Approximate values from a learned model for possibly hypothetical materials (not calculations).

We ran ML-r2SCAN+rVV10 with HSE06 band edges on R-3m B6P(10-11) on I-42d CuGaS2(110) and found that its valence band offset (B6P relative to CuGaS2) is -0.31 eV.

We ran ML-DFT-r2SCAN on amorphous SiO2/HfO2 with an oxide layer of 50% Po and 50% Nb (remark: a learned potential made the glass; this method failed a lab check; the HfO2 is largely crystalline) and found that its threshold-voltage change (ΔVTH) is -0.790 V.